Task: estimate the ML-DFT-r2SCAN result for triclinic Pd5Mn3 (P-1, #2).
Answer: bulk elastic modulus 150 GPa